Co₃Ta metallic glass / ML-DFT-r2SCAN (remark: a learned potential made the glass) / dens.: 11.89 g/cm3
GaSb(100) with a V₅Si₃ overlayer / ML-r2SCAN with HSE06 band edges (remark: this method failed a lab check) / n-type Schottky barrier height: 0.45 eV
Al₄Sm₂Si₃O₁₅ in P-1 / ML-DFT-r2SCAN / valence-band hole effective mass: 6.6 mₑ
a-Ge-Se-Te (33 at.% Se and 30 at.% Te, balance Ge) / ML-r2SCAN+rVV10 (remark: a learned potential made the glass) / formation energy: -0.06 eV/atom